Estimates for ideal, clean interfaces

Task: estimate the ML-r2SCAN+rVV10 result for I4/mmm SrGa$_{4}$(112) deposited on I4/mmm NbPd$_{3}$(001).
Answer: interface separation energy 3 J m⁻²

Q: What does ML-r2SCAN+rVV10 give for Cmcm YSi(010) deposited on R-3m RbLaO$_{2}$(0001) (remark: this method failed a lab check: work of separation)?
A: The interface separation energy is 0.2 J m⁻².

Q: What does ML-r2SCAN+rVV10 give for Pd(111) bonded to LaScO$_{3}$(010) (remark: this method failed a lab check: a work of adhesion's change between two substrates)?
A: The work of interfacial separation per unit area is 1.4 J m⁻².

Task: estimate the ML-r2SCAN+rVV10 result for Pm-3m LuMg(111) on R-3m Sr3P2O8(0001) (remark: this method failed a lab check: work of separation).
Answer: interface separation energy 1.5 J m⁻²

Q: What does ML-r2SCAN+rVV10 give for C2/m Ni3Sn4(100) on I4/mcm Ni2B(110)?
A: The interface separation energy is 3.3 J m⁻².

Q: What does ML-r2SCAN+rVV10 give for Ca(111) bonded to CaWO$_{4}$(001) (remark: this method failed a lab check: a work of adhesion's change between two substrates)?
A: The work of interfacial separation per unit area is 1.3 J m⁻².

Task: estimate the ML-r2SCAN+rVV10 result for Pm-3m RuAl(110) on Fm-3m Cs2SnCl6(110) (remark: this method failed a lab check: work of separation).
Answer: interface separation energy 0.7 J m⁻²

Q: What does ML-r2SCAN+rVV10 give for P4/mbm Nb3B2(100) on 4H SiC(10-10) (remark: this method failed a lab check: work of separation)?
A: The interface separation energy is 3.6 J m⁻².

Q: What does ML-r2SCAN+rVV10 give for Fm-3m Ar(111) deposited on R-3m Sb$_{2}$Te$_{2}$Se(0001)?
A: The interface separation energy is 0.1 J m⁻².

Task: estimate the ML-r2SCAN+rVV10 result for P-6m2 WC(10-11) deposited on P6$_{3}$/mmc AgCoO$_{2}$(0001) (remark: this method failed a lab check: work of separation).
Answer: interface separation energy 2.3 J m⁻²

Q: What does ML-r2SCAN+rVV10 give for Al(001) bonded to MoN-ended MoN(11−20) (remark: this method has passed no lab check, and failed one on pairs that react)?
A: The work of interfacial separation per unit area is 3.3 J m⁻².

Task: estimate the ML-r2SCAN+rVV10 result for P2$_{1}$/m TaS$_{3}$(10-1) deposited on I4/mmm HfH$_{2}$(112).
Answer: interface separation energy 2.2 J m⁻²

Q: What does ML-r2SCAN+rVV10 give for Pa-3 ZnSe$_{2}$(100) deposited on F-43m HfPdSn(100)?
A: The interface separation energy is 2.2 J m⁻².

Q: What does ML-r2SCAN+rVV10 give for I-43d Y$_{2}$C$_{3}$(100) deposited on P4$_{2}$/nmc ZrO$_{2}$(001) (remark: this method failed a lab check: work of separation)?
A: The interface separation energy is 1.8 J m⁻².

Q: What does ML-r2SCAN+rVV10 give for P6$_{3}$/mmc TiSe(10-10) deposited on I4/mcm TlInSe$_{2}$(211) (remark: this method failed a lab check: work of separation)?
A: The interface separation energy is 0.5 J m⁻².

Task: estimate the ML-r2SCAN+rVV10 result for CoAl(110) bonded to ScPO$_{4}$(100) (remark: this method failed a lab check: a work of adhesion's change between two substrates).
Answer: work of interfacial separation per unit area 0.6 J m⁻²

Task: estimate the ML-r2SCAN+rVV10 result for P4$_{2}$/mnm IrO$_{2}$(100) deposited on Pnma LaAsTe(001) (remark: this method failed a lab check: work of separation).
Answer: interface separation energy 2.1 J m⁻²

Task: estimate the ML-r2SCAN+rVV10 result for P-6m2 TaN(10-10) on Fm-3m Ir2P(110).
Answer: interface separation energy 2.1 J m⁻²

Task: estimate the ML-r2SCAN+rVV10 result for P6$_{3}$mc MoN(10-10) deposited on Pm-3m Pd$_{3}$Sn(100).
Answer: interface separation energy 3.3 J m⁻²

Q: What does ML-r2SCAN+rVV10 give for I41/amd ScVO4(100) on Fm-3m Mg2Si(110)?
A: The interface separation energy is 1.3 J m⁻².

Q: What does ML-r2SCAN+rVV10 give for Fd-3m La$_{2}$Zr$_{2}$O$_{7}$(110) deposited on R-3c LaAlO$_{3}$(10-14)?
A: The interface separation energy is 1.1 J m⁻².

Q: What does ML-r2SCAN+rVV10 give for P6/mmm YCu$_{5}$(10-10) deposited on I4/mmm In(110)?
A: The interface separation energy is 2 J m⁻².

Task: estimate the ML-r2SCAN+rVV10 result for P6$_{3}$/mmc Ru(0001) deposited on Ia-3 AgSbF$_{6}$(100) (remark: this method failed a lab check: work of separation).
Answer: interface separation energy 1.2 J m⁻²

Task: estimate the ML-r2SCAN+rVV10 result for Pm-3m YB6(110) on Pm-3m TmMg(100).
Answer: interface separation energy 3.5 J m⁻²

Q: What does ML-r2SCAN+rVV10 give for Fm-3m YSe(100) deposited on P6$_{3}$/mmc Lu(10-10)?
A: The interface separation energy is 1.5 J m⁻².

Task: estimate the ML-r2SCAN+rVV10 result for Pm-3m Ti3AlC(100) on I4/mmm In(001).
Answer: interface separation energy 2.1 J m⁻²

Q: What does ML-r2SCAN+rVV10 give for Cmce Ga(111) on C2/m CuAl(11-2)?
A: The interface separation energy is 2.3 J m⁻².

Task: estimate the ML-r2SCAN+rVV10 result for I4/mmm BaO$_{2}$(001) deposited on P6$_{3}$mc ZnO(10-10).
Answer: interface separation energy 0.8 J m⁻²

Task: estimate the ML-r2SCAN+rVV10 result for Imma BaAg$_{2}$(121) deposited on Cmcm BaPd(111).
Answer: interface separation energy 1.1 J m⁻²

Q: What does ML-r2SCAN+rVV10 give for Pnma SrRuO$_{3}$(100) deposited on F-43m LiZnP(110) (remark: this method failed a lab check: work of separation)?
A: The interface separation energy is 1.7 J m⁻².

Q: What does ML-r2SCAN+rVV10 give for Pnma NiGe(101) deposited on R-3m KHoS$_{2}$(10-14) (remark: this method failed a lab check: work of separation)?
A: The interface separation energy is 1.1 J m⁻².

Q: What does ML-r2SCAN+rVV10 give for P4/mmm FePt(100) deposited on P-3m1 CaCd$_{2}$Sb$_{2}$(01-11) (remark: this method failed a lab check: work of separation)?
A: The interface separation energy is 2.3 J m⁻².